Surrogate-model predictions.

Calculations on N12H8S2 in P21/c with ML-r2SCAN+rVV10 yield an estimated band gap of 4.1 eV.
Calculations on Ca3La2CdFe4O15 in R-3m with ML-r2SCAN+U yield an estimated band gap of 0.0 eV.
With ML-GGA-PBEsol, we obtain for orthorhombic Ag5Rb3Se5 in C2221 an estimated band gap of 0.0 eV.
Calculations on monoclinic Zr3ScN4 in P2/m with ML-r²SCAN yield an estimated band gap of 0.0 eV.